Estimates, from a fitted model

Table. ML-estimated band gap [electron volts].
ErFe0.8La0.2O3 (Pnma) = 2.17
BaZnGeTe4 = 1.11
V4Te4GaO4 = 0.10
BaMo0.3W0.7O4 (I41/a) = 4.43
NdZn3P3O8 = 4.69
LaB0.94Co0.06O3 = 3.78
Cd0.25Zn0.75Te = 2.00
MgH10C4S2 = 4.74
Mg2OS = 5.22
N3SeSTe3Cl5 = 2.22
ScAg(MoO4)2 = 2.82
AlSb0.95As0.05 = 1.62
Ba3GdSe4Cl = 2.80
CaCuSO = 1.59
Pr0.04Ca0.96MnO3 = 1.46
CuGa0.08In0.92Se2 = 1.05